{"formula": "GaIn3BAs5", "sg": "R3m, No. 160", "xc": "ML-r²SCAN+rVV10", "estimated bandgap energy [eV]": 0.0}
{"formula": "melt-quenched amorphous silicon calcium indium oxide (Ca/(Si+Ca+In) = 0.15, In/(Si+Ca+In) = 0.05)", "xc": "ML-r²SCAN+rVV10", "remark": "a learned potential made the glass", "energy of formation from the elements [eV/atom]": -3.0}